# Surrogate-model predictions for materials that may not exist (not first-principles results)

formula; symmetry; method; shear modulus [GPa]
Cs3Rb3H2Se2S4; P2/m; ML-r²SCAN+rVV10; 7.0